Estimated by a model fitted to DFT

polar orthorhombic HfO2, Fe interstitial as a nearest neighbour of the Cr interstitial by ML-estimated HSE06 → energy released by the reaction Cr_i(-2) + Fe_i(0) → Cr_i–Fe_i(-2) 0.71 eV